Surrogate-model predictions

crystal & functional & interface separation energy [J/m2] \\
\hline
PbS (110) (Fm$\bar{3}$m) on a CdSe (100) (F$\bar{4}$3m) substrate & ML-r2SCAN+rVV10 & 0.63 \\